Surrogate-model predictions

ML-r2SCAN+rVV10 predicts that Pnma IrGe(001) on P63/mmc AuSn(0001) has an ideal work of separation (W_sep) of 2.18 J m-2.
ML-r2SCAN+rVV10 gives the rhombohedral RbSmS2(0001)/rhombohedral NaYS2(0001) interface an ideal work of separation (W_sep) of 1.21 J m-2.
ML-r2SCAN+rVV10 gives the tetragonal SrGa4(101)/hexagonal InGaO3(0001) interface (remark: this method failed a lab check: work of separation) an ideal work of separation (W_sep) of 2.05 J m-2.
ML-r2SCAN+rVV10 predicts that the cubic SiC2N4(100)/orthorhombic SrCaSi(100) interface has an ideal work of separation (W_sep) of 1.62 J m-2.
ML-r2SCAN+rVV10 gives the monoclinic SrBiO3(011)/trigonal TiS2(0001) interface an ideal work of separation (W_sep) of 0.5 J m-2.
ML-r2SCAN+rVV10 gives P4/mmm PdHg(111) on I-42d CuBS2(101) (remark: this method failed a lab check: work of separation) an ideal work of separation (W_sep) of 1.61 J m-2.
ML-r2SCAN+rVV10 predicts that the L12 ScRh3(110)/rhombohedral KErTe2(10-14) interface (remark: this method failed a lab check: work of separation) has an ideal work of separation (W_sep) of 1.77 J m-2.
ML-r2SCAN+rVV10 predicts that the cubic YMg(111)/tetragonal YSi2(103) interface has an ideal work of separation (W_sep) of 2.46 J m-2.
ML-r2SCAN+rVV10 gives the orthorhombic PdSi(011)/cubic Fe(100) interface an ideal work of separation (W_sep) of 3.76 J m-2.
ML-r2SCAN+rVV10 predicts that Pm-3m RuAl(111) on P63mc BeO(11-20) (remark: this method failed a lab check: work of separation) has an ideal work of separation (W_sep) of 1.12 J m-2.
ML-r2SCAN+rVV10 gives the tetragonal ZnF2(101)/tetragonal La2Pd2O5(110) interface an ideal work of separation (W_sep) of 1.65 J m-2.
ML-r2SCAN+rVV10 gives the body-centered cubic Nb(111)/hexagonal Na3Sb(0001) interface (remark: this method failed a lab check: work of separation) an ideal work of separation (W_sep) of 1.2 J m-2.